Surrogate-model predictions

HfSiO4 (space group I41/amd), nearest-neighbor pair of tungsten in place of one silicon atom and cadmium replacing a silicon atom
functional: ML-predicted HSE06
remark: shallow levels aren't counted
transition level above valence band (-1/-2): 4.81 eV